Approximate values from a learned model for possibly hypothetical materials (not calculations)

When tetragonal Ca4RuIn (space group P4/nmm) is calculated with ML-DFT (r2SCAN), the bulk modulus is 31 GPa.

When hexagonal W3Re5C8 (space group P-6m2) is calculated with ML-DFT (PBEsol), the bulk modulus is 367 GPa.